Machine-learned estimates follow: all values approximate what the named method would give, and none is a calculation or measurement. Some random noise has been added.

In this work, the pairing energy (isolated neutral defects minus neutral pair, positive if bound) for the Si vacancy and the Hf_Ge substitutional defect on neighbouring sites in SiGe (F-43m) at the ML-predicted HSE06 level is 2.88 eV.
With exchange and correlation described by ML-predicted HSE06, the pair binding energy (neutral charge states, negative if unbound) for the 1NN complex of a substitutional Li atom with substitutional Zr in silicon is 3.2 eV.
Q: What is the ML-predicted HSE06 complex binding energy (sum of the two neutral formation energies minus that of the neutral pair) for an interstitial Pd atom and the Pd_i defect in adjacent positions in the SiGe, ordered as zinc blende (the real alloy is random) lattice? A: 0.8 eV.
ML-predicted HSE06 | the complex formed when Mo at an interstitial site joins a vacant site bordered by four Mg in substitutional positions in germanium (remark: all defects neutral) | stepwise interstitial binding energy | 2.3 eV
The ML-predicted HSE06 functional places the pair dissociation energy (energy needed to split the neutral pair into isolated neutral defects) for a pair of adjacent defects in Ge comprising a substitutional Ta atom and substitutional Cd on the Ge site at 0.7 eV.
Based on ML-predicted HSE06, the defect-pair binding energy for a single Sb atom replacing Si next to a single Cl interstitial in silicon (remark: all defects neutral) is estimated at 0.73 eV.
Within ML-predicted HSE06, the pair dissociation energy (energy needed to split the neutral pair into isolated neutral defects) for interstitial Zr in the first coordination shell of Al at an interstitial site in germanium comes to 1.7 eV.
This section concerns a dopant-vacancy complex of composition S3CV in silicon, whose overall cluster binding energy (all species neutral, positive when more stable than the fully separated parts) in ML-predicted HSE06 is 9.3 eV.
The predicted pair binding energy (energy of the isolated neutral defects minus that of the neutral pair) for the first-neighbour pair formed by one Mo atom in an interstitial position and an extra O atom between lattice sites in Si (Fd-3m), using ML-predicted HSE06, is 0.8 eV.
The ML-predicted HSE06 data give the binding energy for a substitutional Zr atom and Au on a host lattice site on neighbouring sites in Si (Fd-3m) (remark: all defects neutral) as about 1.0 eV.
Density functional theory with ML-predicted HSE06 puts the sequential binding energy (energy with which the preformed neutral cluster holds one further neutral interstitial) for a monovacancy with one Sb substituted in its first shell in silicon after capturing an interstitial O atom at 2.23 eV.
System: an interstitial H atom as a nearest neighbour of one Nb atom in place of a host Si atom in Si (Fd-3m); functional: ML-predicted HSE06; association energy (energy released on pairing, with all species neutral): 1.3 eV.
The ML-predicted HSE06 value of the capture energy (drop in energy on adding one neutral interstitial to the neutral cluster) for the B_i defect added to a vacancy decorated with three P on adjacent substitutional sites in Si is 5.0 eV.
Our ML-predicted HSE06 estimate of the pair binding energy (energy of the isolated neutral defects minus that of the neutral pair) for substitutional Se on the Si site and interstitial vanadium in adjacent positions in the SiGe, ordered as zinc blende (the real alloy is random) lattice is 0.9 eV.
Property: neutral-state binding energy; system: germanium with an extra Ru atom between lattice sites sitting right next to Na at an interstitial site; ML-predicted HSE06 value: about 1.09 eV.
Entry for a complex of the Sc_i defect and the B_Si substitutional defect at nearest-neighbour separation in SiGe, ordered as zinc blende (the real alloy is random) (remark: all defects neutral): ML-predicted HSE06 defect-defect binding energy = 1.7 eV.
